Properties predicted by machine learning for real and hypothetical materials.

NdIr3Al9 (C2/m) | ML-r2SCAN | second-order elastic constant C13: 74 GPa
Ba7MoRh2NO12 (I-4m2, tetragonal) | ML-r2SCAN | DOS at the Fermi level: 0.202 per eV per atom